We used a machine-learned model to estimate what the named method would give for every value below; these are not calculations or measurements. Some random noise has been added.

With ML-predicted r2SCAN, the relaxed work of separation (cost per unit area of detaching the film, with the impurity on the more favourable face) for an interface holding Mn at 0.33 monolayer coverage between W(110) and Mo-ended CuAl2-type Mo2B(001) (remark: not checked against measurements) is 4.68 J/m².
ML-predicted HSE06 | the 1NN complex of a single C atom replacing Si with Sb at a site normally held by Si in SiGe, ordered as zinc blende (the real alloy is random) | neutral binding energy (referenced to the two isolated neutral defects, positive if pairing is favoured) | 0.5 eV
Entry for the nearest-neighbour pair of an interstitial vanadium atom and substitutional Fe on the Si site in Si: ML-predicted HSE06 defect binding energy (pair and separate parts all uncharged, positive means bound) = about 2.4 eV.
Result for Fe(110) on Hf-ended orthorhombic perovskite-type SrHfO3(010) with 0.46 ML of O trapped beneath the film (remark: not checked against measurements), ML-predicted r2SCAN level, relaxed work of separation: 0.8 J/m2.
With ML-predicted r2SCAN+rVV10, the separation energy per unit area (after relaxation, impurity kept on the side that minimizes the energy) for Pt(111) in contact with scheelite-type SrMoO4(001) across an interface containing 10.3 F atoms per square nanometre (remark: this method failed a lab check: a work of adhesion's change between two substrates) is about 0.9 J/m2.
In this work, the pair binding energy (energy of the isolated neutral defects minus that of the neutral pair) for an interstitial Mo atom and Hf on the Sn sublattice on neighbouring sites in litharge-type SnO at the ML-predicted HSE06 level is 0.0 eV.
ML-predicted HSE06 pair dissociation energy (energy needed to split the neutral pair into isolated neutral defects) for W at an interstitial site adjacent to a vacant Sr site in tetragonal SrTiO3: 6.4 eV.
Our ML-predicted HSE06 estimate of the total complex binding energy (summed formation energies of the neutral constituents minus that of the neutral cluster) for a vacancy with three Sb and one Be on neighbouring lattice sites in Si is about 6.7 eV.
If ML-predicted r2SCAN is used for an interface between NiZn and Si(001) containing an extra Zr atom between lattice sites (remark: an idealized interface), the resulting energy of segregation (dopant at the optimal interface site minus dopant in the semiconductor) is about -2.5 eV.
ML-predicted HSE06 | one O atom in an interstitial position directly beside an interstitial Ta atom in α-Al2O3 | neutral complex binding energy | 6.2 eV
Applied to the 1NN complex of a substitutional N atom with substitutional B in germanium, ML-predicted HSE06 gives the pair dissociation energy (energy needed to split the neutral pair into isolated neutral defects) as 0.59 eV.
For a system consisting of N at a site normally held by Si sitting between the Ir film and the Si(110) surface (remark: an idealized interface), the ML-predicted r2SCAN dopant segregation energy (positive if the dopant prefers the semiconductor interior to every interface site) is about -3.8 eV.
Here the pair binding energy for a pair of adjacent defects in SiGe, ordered as zinc blende (the real alloy is random) comprising Fe on the Si sublattice and In substituting for Si (remark: all defects neutral) is given by ML-predicted HSE06 as 0.24 eV.
In this work, the interstitial-to-cluster binding energy for the dopant-decorated vacancy SbV in silicon with an extra N atom between lattice sites attached (remark: all defects neutral) at the ML-predicted HSE06 level is 3.9 eV.
Note that the ML-predicted r2SCAN segregation energy (minimum dopant energy over interface sites minus its energy within the semiconductor) for substitutional Mg on the Ge site at the interface of Ge(001) with an overlayer of RuO2 (remark: an idealized interface) is -4.12 eV.
If ML-predicted HSE06 is used for a vacancy whose nearest neighbours include one S and two Al in germanium, the resulting total neutral-cluster binding energy is 3.56 eV.
With exchange and correlation described by ML-predicted HSE06, the binding energy for the 1NN complex of one Sn atom in place of a host Si atom with F at an interstitial site in SiC (F-43m) (remark: all defects neutral) is 1.22 eV.
